## Lu2Ti4O11 (C2/c), aluminum dopant on a lutetium site (Al_{Lu})
ML-DD-RSH-CAM results
remark: further charges may be stable
charge-state transition level (0/−) referenced to the VBM: 5.28 eV

## Na4GeO4 (sodium orthogermanate) (P-1), antimony dopant on a germanium site (Sb_{Ge})
ML-DD-RSH-CAM results
remark: further charges may be stable
charge-state transition level (0/−) referenced to the VBM: 5.69 eV

## InAlN2 (I-42d), Sn on In's site
ML-DD-RSH-CAM results
remark: further charges may be stable
charge-state transition level (0/−) referenced to the VBM: 3.35 eV

## Ho2MgPtO6 (P21/c), bromine dopant on an oxygen site (Br_{O})
ML-DFT-HSE06 results
remark: further charges may be stable; 4f levels left out
charge-state transition level (0/−) referenced to the VBM: 3.07 eV

## CdBeSe2 (Pna21), lithium dopant on a cadmium site (Li_{Cd})
ML-DFT-HSE06 results
remark: further charges may be stable
charge-state transition level (0/−) referenced to the VBM: 0.19 eV

## CuAsTeSe (R3m), nitrogen dopant on a tellurium site (N_{Te})
ML-DFT-HSE06 results
remark: further charges may be stable
charge-state transition level (0/−) referenced to the VBM: 0.02 eV

## Cd3S2Se (Cc), fluorine dopant on a sulfur site (F_{S})
ML-r2SCAN+rVV10 with HSE06 band edges results
remark: further charges may be stable
charge-state transition level (0/−) referenced to the VBM: 1.89 eV

## ScInSe2 (R3m), indium self-interstitial (In_{i})
ML-r2SCAN+rVV10 with HSE06 band edges results
remark: further charges may be stable
charge-state transition level (0/−) referenced to the VBM: 0.22 eV

## Na2FeO2 (I4/mmm), sodium vacancy (V_{Na})
ML-r2SCAN with HSE06 band edges results
remark: further charges may be stable
charge-state transition level (0/−) referenced to the VBM: 0.95 eV

## CeGdCu2O2Se2 (P4mm), gadolinium vacancy (V_{Gd})
ML-DFT-HSE06 results
remark: further charges may be stable
charge-state transition level (0/−) referenced to the VBM: 0.31 eV

## MoN2 (Fd-3m), Mo vacancy
ML-DD-RSH-CAM results
remark: further charges may be stable
charge-state transition level (0/−) referenced to the VBM: 1.20 eV

## ordered In1.75Ga0.25O3 (C2/c), chlorine dopant on an oxygen site (Cl_{O})
ML-r2SCAN with HSE06 band edges results
remark: further charges may be stable
charge-state transition level (0/−) referenced to the VBM: 3.13 eV

## MgBe2Se3 (Fdd2), antisite magnesium on the selenium sublattice (Mg_{Se})
ML-DFT-HSE06 results
remark: further charges may be stable
charge-state transition level (0/−) referenced to the VBM: 3.11 eV

## KNaLaNbO5 (P4/nmm), titanium dopant on a niobium site (Ti_{Nb})
ML-r2SCAN with HSE06 band edges results
remark: further charges may be stable
charge-state transition level (0/−) referenced to the VBM: 1.31 eV

## AlN (aluminum nitride) (P63mc), zinc dopant on an aluminum site (Zn_{Al})
ML-DFT-HSE06 results
remark: further charges may be stable
charge-state transition level (0/−) referenced to the VBM: 0.84 eV

## YScO3 (yttrium scandate) (Ibca), magnesium dopant on a scandium site (Mg_{Sc})
ML-DFT-HSE06 results
remark: further charges may be stable
charge-state transition level (0/−) referenced to the VBM: 0.80 eV

## FrK2Sb (Fm-3m), antimony vacancy (V_{Sb})
ML-DD-RSH-CAM results
remark: further charges may be stable
charge-state transition level (0/−) referenced to the VBM: 2.16 eV

## Mg3InN3 (R3m), antisite nitrogen on the magnesium sublattice (N_{Mg})
ML-DFT-HSE06 results
remark: further charges may be stable
charge-state transition level (0/−) referenced to the VBM: 1.62 eV

## SiO2 (I-42d), Al on Si's site
ML-r2SCAN with HSE06 band edges results
remark: further charges may be stable
charge-state transition level (0/−) referenced to the VBM: 2.78 eV

## TaGaN4O14 (P3221), Ge on Ga's site
ML-r2SCAN with HSE06 band edges results
remark: further charges may be stable
charge-state transition level (0/−) referenced to the VBM: 3.68 eV

## BaBi2B4O10 (P21/c), lead dopant on a bismuth site (Pb_{Bi})
ML-DFT-HSE06 results
remark: further charges may be stable
charge-state transition level (0/−) referenced to the VBM: 1.09 eV

## Ba2LaBiO6 (C2/m), mercury dopant on a bismuth site (Hg_{Bi})
ML-r2SCAN with HSE06 band edges results
remark: further charges may be stable
charge-state transition level (0/−) referenced to the VBM: 1.23 eV

## Ca3Se2S (P-3m1), Ca on S's site
ML-DFT-HSE06 results
remark: further charges may be stable
charge-state transition level (0/−) referenced to the VBM: 2.99 eV

## Ag2MgGeTe2Se2 (Pc), Li on Mg's site
ML-DFT-HSE06 results
remark: further charges may be stable
charge-state transition level (0/−) referenced to the VBM: 0.06 eV

## Bi12PtO20 (I23), oxygen self-interstitial (O_{i})
ML-DFT-HSE06 results
remark: further charges may be stable
charge-state transition level (0/−) referenced to the VBM: 1.02 eV

## ordered In1.5Ga0.5O3 (Ia-3), magnesium dopant on a gallium site (Mg_{Ga})
ML-r2SCAN with HSE06 band edges results
remark: further charges may be stable
charge-state transition level (0/−) referenced to the VBM: 0.71 eV

## MgSe (I4/mcm), N on Se's site
ML-DD-RSH-CAM results
remark: further charges may be stable
charge-state transition level (0/−) referenced to the VBM: 1.28 eV

## BiRhSe (P213), nitrogen dopant on a selenium site (N_{Se})
ML-DFT-HSE06 results
remark: further charges may be stable
charge-state transition level (0/−) referenced to the VBM: 0.55 eV

## Bi3SbO7 (P-1), Sn on Sb's site
ML-r2SCAN with HSE06 band edges results
remark: further charges may be stable
charge-state transition level (0/−) referenced to the VBM: 0.49 eV

## Ca2Al2Hf2O9 (Pbcn), indium dopant on an aluminum site (In_{Al})
ML-r2SCAN with HSE06 band edges results
remark: further charges may be stable
charge-state transition level (0/−) referenced to the VBM: 5.65 eV

## BeAl2Te4 (I-4), V on Be's site
ML-DD-RSH-CAM results
remark: further charges may be stable
charge-state transition level (0/−) referenced to the VBM: 2.17 eV

## Ga2Hg3Te2Se4 (C2), tellurium vacancy (V_{Te})
ML-r2SCAN with HSE06 band edges results
remark: further charges may be stable
charge-state transition level (0/−) referenced to the VBM: 0.89 eV